Estimated by a model fitted to DFT

Formula  Method  Remark  Work of separation W_sep [J/m^2]
Pnma TiSi(001) on I4/mmm HfH2(112)  ML-estimated r2SCAN+rVV10  -  2.45
tetragonal TaNi2(110) on a tetragonal MnAl(001) substrate  ML-estimated r2SCAN+rVV10  -  4.2
Pa-3 PdSb2(100) on Pm-3m Na3OCl(100)  ML-estimated r2SCAN+rVV10  this method failed a lab check: work of separation  1.09
tetragonal ZnF2(110) on an orthorhombic InBr(010) substrate  ML-estimated r2SCAN+rVV10  -  0.39
orthorhombic Ag3Sn(100) on a cubic Cu(100) substrate  ML-estimated r2SCAN+rVV10  -  2.47
cubic TmMg(100) on a hexagonal Lu(0001) substrate  ML-estimated r2SCAN+rVV10  -  2.39
cubic TmTl(111) on a trigonal V6C5(0001) substrate  ML-estimated r2SCAN+rVV10  -  3.37
I-42m Cu2HgSiTe4(110) on C2/m SrBi2O4(100)  ML-estimated r2SCAN+rVV10  -  0.38
hexagonal Dy(0001) on a rhombohedral NiBr2(0001) substrate  ML-estimated r2SCAN+rVV10  this method failed a lab check: work of separation  1.12
hexagonal Cd(0001) on a tetragonal CuAl2(110) substrate  ML-estimated r2SCAN+rVV10  -  1.33
cubic Ni3Si(111) on a trigonal GaAsO4(0001) substrate  ML-estimated r2SCAN+rVV10  this method failed a lab check: work of separation  1.66
Cr(110) on top of YB-terminated YB2(11−21) (aluminium diboride type)  ML-estimated r2SCAN+rVV10  this method has passed no lab check, and failed one on pairs that react  4.05
monoclinic HfSe3(001) on an orthorhombic BiVO4(010) substrate  ML-estimated r2SCAN+rVV10  -  0.28
tetragonal Sn(101) on a hexagonal Ru(0001) substrate  ML-estimated r2SCAN+rVV10  -  3.1
orthorhombic VB(001) on a cubic SrTiO3(110) substrate  ML-estimated r2SCAN+rVV10  this method failed a lab check: work of separation  1.62
cubic LuIr2(110) on a cubic Nb3Te(110) substrate  ML-estimated r2SCAN+rVV10  -  6.77